# Output of a DFT surrogate

| formula | theory | remark | Φm,eff [eV] |
|---|---|---|---|
| Pb3Ni on amorphous ZrO2 | ML-r²SCAN | a learned potential made the glass; this method failed a lab check | 4.2 |
| crystalline Fe3RhN4 on a-HfO2 | ML-r²SCAN | a learned potential made the glass; this method failed a lab check | 4.3 |
| crystalline Ti3W on a-ZrO2 | ML-r²SCAN | a learned potential made the glass; this method failed a lab check | 3.6 |
| TaZr on a-HfO2 | ML-r²SCAN | a learned potential made the glass; this method failed a lab check | 3.6 |
| TaSb on a-HfO2 | ML-r²SCAN | a learned potential made the glass; this method failed a lab check | 4.5 |
| Al3Cu on a-HfSiO4 | ML-r²SCAN | a learned potential made the glass; this method failed a lab check | 3.9 |
| Hf3Mo on a-Al2O3, with 7 interfacial O atoms per nm² | ML-r²SCAN | a learned potential made the glass; this method failed a lab check | 3.4 |
| IrY on a-SiO2 | ML-r²SCAN | a learned potential made the glass; this method failed a lab check | 3.3 |
| BeTc on a-SiO2 | ML-r²SCAN | a learned potential made the glass; this method failed a lab check | 4.1 |
| crystalline HfAlC2 on a-Al2O3, with 4.5 interfacial O atoms per nm² | ML-r²SCAN | a learned potential made the glass; this method failed a lab check | 3.8 |
| Nb3Hf on a-ZrO2, with 7 interfacial O atoms per nm² | ML-r²SCAN | a learned potential made the glass; this method failed a lab check | 3.8 |
| IrY on a-HfO2 | ML-r²SCAN | a learned potential made the glass; this method failed a lab check | 3.5 |
| Zn3Pt on a-Al2O3 | ML-r²SCAN | a learned potential made the glass; this method failed a lab check | 3.9 |
| Y on a-Al2O3 | ML-r²SCAN | a learned potential made the glass; this method failed a lab check | 3.4 |
| Fe3W on a-HfSiO4 | ML-r²SCAN | a learned potential made the glass; this method failed a lab check | 4.4 |
| HfTl on a-Al2O3 | ML-r²SCAN | a learned potential made the glass; this method failed a lab check | 3.9 |